# Approximate values from a learned model

When MgInAlTe$_{3}$Se in P1 is calculated with ML-DFT-HSE06, the electronic dielectric constant is 6.5.
We ran ML-DFT-HSE06 on C2H6S2 in P21/c and found that its electronic dielectric constant is 2.9.
When Sr$_{2}$Hf$_{3}$O$_{8}$ in C2/m is calculated with ML-DFT-HSE06, the electronic dielectric constant is 3.4.
When CsLa$_{2}$ThCr$_{3}$S$_{8}$ in P$\bar{1}$ is calculated with ML-DFT-r2SCAN, the clamped-ion permittivity ε$_{∞}$ computed with the r2SCAN functional is 7.3.
We ran ML-DFT-r2SCAN on Rb$_{2}$CaThO$_{4}$ in P2/m and found that its electronic dielectric constant is 3.4.
When CsScS$_{2}$ in R$\bar{3}$m is calculated with ML-DFT-r2SCAN, the electronic dielectric constant is 5.3.
We ran ML-DFT-r2SCAN on Na2WO4 in Pnma and found that its clamped-ion permittivity ε$_{∞}$ computed with the r2SCAN functional is 2.6.
When AlSi$_{2}$AsTe$_{6}$ in R3 is calculated with ML-DFT-HSE06, the electronic dielectric constant is 12.
When hexagonal Mo₃ScLuN₆ in P6₃/mcm, hexagonal is calculated with ML-DFT-r2SCAN, the clamped-ion permittivity ε$_{∞}$ computed with the r2SCAN functional is 14.
We ran ML-DFT-r2SCAN on Sr$_{2}$(NO$_{4}$)Cl in C2/c and found that its electronic dielectric constant is 2.7.
When Y4In9BiO22 in I-4 is calculated with ML-DFT-HSE06, the electronic dielectric constant is 4.3.
When Al$_{2}$Zn$_{3}$Cr$_{4}$S$_{12}$ in Cm is calculated with ML-DFT-r2SCAN, the clamped-ion permittivity ε$_{∞}$ computed with the r2SCAN functional is 7.3.
When Ba4Sr9Si12O38 in P-1 is calculated with ML-DFT-HSE06, the electronic dielectric constant is 2.7.
When La$_{2}$CdRuO$_{6}$ in P2$_{1}$/c is calculated with ML-DFT-HSE06, the electronic dielectric constant is 5.0.
We ran ML-DFT-HSE06 on La$_{2}$MnVO$_{6}$ in P2$_{1}$/c and found that its electronic dielectric constant is 5.4.
We ran ML-DFT-HSE06 on LuAgP$_{2}$Se$_{6}$ in P$\bar{3}$1c and found that its electronic dielectric constant is 6.6.